Estimated by a model fitted to DFT

Compound; Functional; Remark; Work of separation [J/m²]
hexagonal LaZn5(10-10) on top of tetragonal WSi2(101); surrogate r2SCAN+rVV10; -; 3.14
Cmcm Nb2B3(010) on Fm-3m BaS(100); surrogate r2SCAN+rVV10; this method failed a lab check: work of separation; 1.14